Formula & Symmetry & Method & Electron effective mass along the c axis [m_0] \\
\hline
orthorhombic Li$_2$O$_5$Si$_2$ & Pbcn, no. 60 & ML-r2SCAN & 0.53 \\
K$_2$LiAsBr$_6$ & R3 & ML-r2SCAN+rVV10 & 1.06 \\
triclinic Ag$_4$CaF$_6$ & P1, no. 1 & ML-r2SCAN & 0.61 \\
orthorhombic Cr$_7$La$_8$O$_{24}$Sb & Imm2, no. 44 & ML-r2SCAN+U & 4.4 \\
Fr2LiFeH6 & P-3m1 & ML-r2SCAN & 3.2 \\
rhombohedral MnO$_{12}$S$_3$Zr & R3c, no. 161 & ML-r2SCAN+U & 6.3 \\
Li2U3Te7 & P63 & ML-r2SCAN & 8.4 \\
CaGeMoO6 & P312 & ML-r2SCAN+U & 3.7 \\